monoclinic ScV5N4 (C2/m, No. 12), point defect v_{N}×, under nitrogen-rich conditions by ML-r2SCAN -> defect formation energy 3.26 eV
monoclinic Rb2ReO4 (C2/m, No. 12) by ML-DD-RSH-CAM with spin-orbit coupling -> estimated band gap 4.61 eV
rhombohedral Ac6WO12 (R-3, No. 148), point defect V_{W} by ML-HSE06 (remark: further charges may be stable) -> transition level above valence band (+1/0) 1.46 eV
monoclinic MgMn6RhGe5 (Cm, No. 8) by ML-r2SCAN -> energy of formation -0.22 eV/atom
Li2Te(111) grown on trigonal SiO2(10-10) by ML-r²SCAN+rVV10 (remark: this method failed a lab check) -> work of separation 1.40 J/m²
Sr2GeTe2S2 (P21/m), at 300 K by ML-r²SCAN+rVV10 -> isotopically pure lattice thermal conductivity 0.92 W/(m K)
SrIn5Al (P4/mmm), (212) surface by ML-r2SCAN -> work function 3.68 eV
LaOCl(001) grown on InP(110) by ML-r²SCAN+rVV10 (remark: this method failed a lab check) -> work of separation 0.33 J/m²
(010) monoclinic LuTaO4 surface (P2/c, No. 13), from the bulk band edges by ML-HSE06 -> ionization energy 8.87 eV
(100) tetragonal ZnGaMoO4 surface (P-4m2, No. 115) by ML-r2SCAN -> ionization energy 4.50 eV
Ni3Co4Po (P-4c2) by ML-r2SCAN -> plasma frequency 3.94 eV
monoclinic BaMn8O18 (P2/c, No. 13) by ML-r²SCAN+U -> shear modulus 67 GPa
a-Tb0.6Y0.4O1.5 in contact with 4H-SiC by ML-r²SCAN with hybrid band edges (remark: a learned potential made the glass; this method failed a lab check; 4f levels left out) -> electron barrier -0.21 eV
(10-1) monoclinic La2Rh3C2 surface (C2/m, No. 12) by ML-r2SCAN -> surface energy 1.21 J/m2
monoclinic NaZnPO4 (P2_1/c, No. 14) by ML-HSE06 -> electronic permittivity 2.35
K-terminated KMgF3(001)/Ga(010) interface by ML-r²SCAN+rVV10 with HSE06 band edges -> electron barrier 5.61 eV
tetragonal CrMoIr2O12 (I-42m, No. 121) by ML-r2SCAN (remark: without LO-TO splitting) -> top optical phonon 957 cm-1
melt-quenched amorphous Te0.83S0.11Si0.06 by ML-r²SCAN+D3 (remark: a learned potential made the glass) -> formation energy 0.06 eV/atom
monoclinic Na2GeSn2S6 (C2/c, No. 15) by ML-r2SCAN -> hole mass 1.24 m_e
orthorhombic Cu2FeGe (Cmcm, No. 63) by ML-r2SCAN -> estimated band gap 0.00 eV
ScZrS (R3m) by ML-r2SCAN -> energy of formation -1.31 eV/atom
amorphous Al71Cu29 oxide by ML-r²SCAN+rVV10 (remark: a learned potential made the glass) -> formation energy -2.76 eV/atom
cubic CsPdF3 (Pm-3m, No. 221), for T = 300 K by ML-r2SCAN -> isotopically pure lattice thermal conductivity 2.39 W/(m K)
amorphous Si36Ga10S54 by an ML model of a learned potential -> density 2.19 g/cm³